{"formula": "KTcO4", "sg": "I41/a", "case": "F on O's site", "xc": "ML-r2SCAN with HSE06 band edges", "remark": "further charges may be stable", "transition level above valence band (+1/0) [eV]": 2.95}
{"formula": "tetragonal Te3Mo5Se2S21", "sg": "I-42m, No. 121", "case": "rhenium substituting for molybdenum (Re_Mo)", "xc": "ML-HSE06", "remark": "further charges may be stable", "transition level above valence band (+1/0) [eV]": 0.97}
{"formula": "Sr2SiSe4", "sg": "Pnma", "case": "interstitial Se", "xc": "ML-r2SCAN+rVV10 with HSE06 band edges", "remark": "further charges may be stable", "transition level above valence band (+1/0) [eV]": 0.56}
{"formula": "orthorhombic calcium metastannate (CaSnO3)", "sg": "Pnma, No. 62", "case": "lithium substituting for calcium (Li_Ca)", "xc": "ML-HSE06", "remark": "further charges may be stable", "transition level above valence band (+1/0) [eV]": 0.58}